Output of a DFT surrogate for possibly hypothetical materials (not simulated directly)

ML-r2SCAN meta-GGA gives Zn5Mg2 (space group I4/mmm, #139) a phonon-limited resistivity at 300 K of 9 μΩ cm. ML-r2SCAN meta-GGA predicts that SrSn2 (space group I41/amd) has a phonon-limited resistivity at 300 K of 68 μΩ cm. ML-DFT (PBEsol) predicts that Rh6RuCo6FeZn4 (space group F222, #22) has a phonon-limited resistivity at 300 K of 22 μΩ cm. ML-DFT (PBEsol) gives CCuPt6 (space group P4/mmm, #123) a phonon-limited resistivity at 300 K of 25 μΩ cm. ML-r2SCAN meta-GGA predicts that Ga5Al5TiSrSi2 (space group P-6, #174) has a phonon-limited resistivity at 300 K of 32 μΩ cm. ML-r2SCAN meta-GGA predicts that Ag24Ca3BaGe8 (space group P-3m1, #164) has a phonon-limited resistivity at 300 K of 33 μΩ cm. ML-r2SCAN meta-GGA predicts that Hf5Nb6Co2SnMo2 (space group P1) has a phonon-limited resistivity at 300 K of 97 μΩ cm. ML-r2SCAN meta-GGA gives Ga2Ti (space group Fm-3m, #225) a phonon-limited resistivity at 300 K of 25 μΩ cm. ML-r2SCAN meta-GGA predicts that BeHfSi (space group P63/mmc, #194) has a phonon-limited resistivity at 300 K of 12 μΩ cm. ML-r2SCAN meta-GGA predicts that Th2NiSi (space group P21/m) has a phonon-limited resistivity at 300 K of 76 μΩ cm. ML-r2SCAN meta-GGA gives Al3Pt2NiSc3 (space group P-62m, #189) a phonon-limited resistivity at 300 K of 34 μΩ cm. ML-r2SCAN meta-GGA gives Ga8Ag3Ho3 (space group P21/c, #14) a phonon-limited resistivity at 300 K of 41 μΩ cm.